Approximate values from a learned model for known or invented materials (not first-principles results):

a film of cubic TaC(100) on tetragonal CdSiAs₂(110) was studied in ML-r2SCAN+rVV10 (remark: this method failed a lab check), where its work of interfacial separation equals 1.00 J m-2.

orthorhombic Sr₂AgSn₃ (Pmm2, orthorhombic) was studied in ML-r2SCAN, where its plasma frequency equals 3.11 eV.

Within ML-HSE06 on a learned potential's paths, S migration by the vacancy mechanism in Ca4Y5Mg3AsS13 (P-1) (charge: -2, path: the easiest) is found to have a migration energy of 1.81 eV.

the LaAl₀.₂₅Lu₀.₇₅O₃/SrSnO₃ heterojunction, (001) orientation, at the in-plane lattice constant of LaGa₀.₅Sc₀.₅O₃ was studied in an ML model of a dielectric-dependent hybrid with spin–orbit coupling (remark: this method failed a lab check), where its hole barrier from LaAl₀.₂₅Lu₀.₇₅O₃ into SrSnO₃ equals 1.28 eV.